# ML estimates

ML-r²SCANh run on Cd2Si2Sb3P [P-1] finished: ε_inf = 12.2
ML-r2SCAN meta-GGA run on NaCu2Ta4O12 [P-6m2] finished: predicted band gap = 0.00 eV
ML-r²SCAN with HSE06's shift run on a-Al-B-P-O (cation ratio Al:B:P = 46:28:26) (remark: a learned potential made the glass; this method failed a lab check) finished: predicted Tauc bandgap Eg = 7.10 eV
ML-RPBE run on La2YPt2 [P4/mbm], (100)-oriented surface finished: H adsorption energy (RPBE) = -0.65 eV
ML-r²SCAN+rVV10 run on GaSe monolayer supported on Ca2N finished: energy per unit area to separate the interface into unrelaxed slabs = 1.47 J m-2
ML-r²SCAN with HSE06 band edges run on ScZn12 on a Si (111) substrate, with Mo segregation (remark: this method failed a lab check) finished: electron injection barrier = 0.44 eV
ML-r²SCAN+rVV10 with HSE06 band edges run on Zn (0001) on top of LaInO3 (010) (orthorhombic perovskite type) finished: electron injection barrier = 1.53 eV
ML-r²SCAN+rVV10 run on Ir8Pt [Cmcm], (021)-oriented surface finished: electron work function = 5.37 eV
ML-r²SCAN+rVV10 with HSE06 band edges run on HfSe2 monolayer supported on Tl (10-10) (remark: this method failed a lab check) finished: electron injection barrier = 0.18 eV
ML-r²SCAN on a learned potential's paths run on copper [P6/mmm], copper diffusion via vacancies, path: the easiest finished: migration energy = 0.71 eV
ML-DFT (PBEsol) run on BaPd2P4 [P6/mmm] finished: K0 = 100 GPa
ML-r²SCAN+rVV10 run on amorphous germania (remark: a learned potential made the glass) finished: formation energy E_f = -1.70 eV per atom
ML-HSE06 hybrid DFT run on Cs5Cu5HgBi4 [P1] finished: predicted band gap = 1.43 eV
ML-HSE06 hybrid DFT run on Mg10ZrCd2S14 [P21/c] finished: predicted band gap = 2.22 eV
ML-r²SCAN+rVV10 run on amorphous Zr61Ta39 oxide (remark: a learned potential made the glass) finished: modulus of elasticity in tension = 121 GPa
ML-r²SCAN+rVV10 run on amorphous Si67N17H9O7 at 1.530 g/cm³ (remark: a learned potential made the glass) finished: modulus of elasticity in tension = 45.8 GPa
ML-HSE06 hybrid DFT run on Sr7LaP3O4 [Cm] finished: predicted band gap = 2.05 eV
ML-r2SCAN meta-GGA run on a-Si-Al-B-P-O (cation ratio Si:Al:B:P = 43:25:24:8) (remark: a learned potential made the glass) finished: static k value = 4.29
ML-HSE06 hybrid DFT run on Ba5Ge2As6 [C2/c], aluminum incorporated on the germanium sublattice (Al_Ge) (remark: further charges may be stable) finished: (1+/0) defect level above the top of the valence band = 0.07 eV
ML-RPBE run on Al4Ag6GeSe6 [Pmm2], (001) surface finished: specific surface energy = 0.13 J m-2
ML-r²SCAN+rVV10 run on monolayer HfS2 on Nb(110) finished: energy per unit area to separate the interface into unrelaxed slabs = 2.47 J m-2
ML-r²SCAN+rVV10 with HSE06 band edges run on MoSSe monolayer (S side down) supported on V (110) (remark: this method failed a lab check) finished: electron injection barrier = 0.77 eV
ML-r²SCAN+rVV10 with HSE06 band edges run on cubic PbTe (100)/orthorhombic perovskite BaTiO3 (010) heterointerface, lattice match 2 finished: barrier height for holes going from PbTe to BaTiO3 = 2.69 eV
ML-r2SCAN meta-GGA run on SbNi4Ag8 [I4/mmm] finished: formation enthalpy = 0.13 eV per atom